According to ML-r²SCAN+U+rVV10, Na₆CoCl₈ (sodium cobalt chloride) in R3̄m has a hole effective mass mp* of 5.3 m0.
According to ML-DFT-r2SCAN, KRaLaWO₆ in F4̄3m has a static dielectric constant κ of 42.8.
According to ML-r²SCAN+rVV10 with HSE06 band edges, arsenic-site nitrogen (NAs) in InAs (indium arsenide) in F4̄3m (under the most favorable growth conditions for the defect) (remark: further charges may be stable) has an E_form (EF at midgap) of 1.82 eV.
According to ML-DFT-r2SCAN, a Ta₂Co contact to Si(110) has an energy per unit interface area of 0.26 J m⁻².
At the ML-r²SCAN+rVV10 level, amorphous Ge16Sb4Te44Se36 (remark: a learned potential made the glass) shows a formation energy of -0.03 eV per atom.
According to ML-DFT-r2SCAN, Sm₅I₂O₁₂ in C2/m has a hole effective mass mp* of 6.1 m0.
At the ML-r²SCAN+rVV10 level, AlNSeBr3 in P21/c shows a conduction-band effective mass of 10.0 m0.
According to ML-HSE06 + SOC, In0.375Al0.4375Ga0.1875As0.3125Sb0.6875/AlSb on GaSb(110) (remark: this method failed a lab check) has a conduction band offset Ec(AlSb) − Ec(In₀.₃₇₅Al₀.₄₃₇₅Ga₀.₁₈₇₅As₀.₃₁₂₅Sb₀.₆₈₇₅) of 0.44 eV.
At the ML-r²SCAN+rVV10 level, HfSiS(001) [P4/nmm] on CuGaSe₂(101) [I4̄2d], fit 2 (remark: this method failed a lab check) shows a work of separation per unit area of 0.27 J m⁻².
According to ML-r²SCAN+rVV10, P as a dilute alloying solute in Al (aluminum) in R3̄m has an E_sol relative to the pure solute element of 0.63 eV.
At the ML-r²SCAN with HSE06 band edges level, phosphorus-site selenium (SeP) in In₃GaP₄ (indium gallium phosphide) in P4̄3m (remark: further charges may be stable) shows a (+/0) defect level above the top of the valence band of 1.58 eV.
According to ML-r²SCAN, quasi-harmonic to first order, Cd₃MgS₄ (cadmium magnesium sulfide) in I4̄2m has an average linear CTE at room temperature (r2SCAN) of 4.5 ppm/K.
According to ML-r²SCAN, from the Fermi surface, Lu₂Y₄SiS₅ in C2/m has a mean plasma frequency of 4.72 eV.
At the ML-r²SCAN and r²SCAN+rVV10 level, Tl₂SrTe₂ (thallium strontium telluride) in R3̄m shows a static dielectric constant κ of 17.3.
According to ML-r²SCAN+rVV10, RuAl(110) on TaSi2(10−11) (C40 structure) (remark: this method failed a lab check) has an interface separation energy of 3.89 J m⁻².
At the ML-DFT-r2SCAN level, BeTiN₂ (beryllium titanium nitride) in I4̄2d shows a static dielectric constant κ of 14.6.
According to ML-r²SCAN+rVV10, amorphous Ge31Ti16Se34S19 (remark: a learned potential made the glass) has a mass density (ρ) of 4.17 g/cm3.
According to ML-r²SCAN+rVV10, non-crystalline Ge–Te–Se (15 at.% Ge, 76 at.% Te and 9 at.% Se) (remark: a learned potential made the glass) has a mass density (ρ) of 5.39 g/cm3.
According to ML-DFT-r2SCAN, non-crystalline SiMgTiOx (Si:Mg:Ti = 55:34:11) (remark: a learned potential made the glass) has an estimated Eg (with band tails) of 3.18 eV.
At the ML-DFT-r2SCAN level, the strontium–calcium anti-site defect pair in intermetallic SrCa₂ in I4/mmm (charge: 0) shows a formation energy of a close antisite pair of -0.01 eV.
At the ML-r²SCAN+rVV10 level, a (201̄)-oriented surface of RbSbO₂ in C2/c shows a surface energy σ of 0.34 J m⁻².
According to ML-DFT-r2SCAN, a Mo₃Nb/amorphous HfSiO₄ stack (remark: a learned potential made the glass; this method failed a lab check) has an EWF of 4.10 eV.
At the ML-DFT-r2SCAN level, intermetallic La₂Pt₄InSn in R3̄m shows an incompressibility of 110 GPa.
According to ML-DFT-r2SCAN, W31N48 in P63mc has an elastic shear modulus of 181 GPa.